Machine-learning estimates, not calculations

With ML-r2SCAN+rVV10, we obtain for Th<sub>2</sub>N<sub>2</sub>Te (102) (I4/mmm) on ZnAs<sub>2</sub> (100) (P2<sub>1</sub>/c) a work of separation per unit area of 0.62 J/m^2.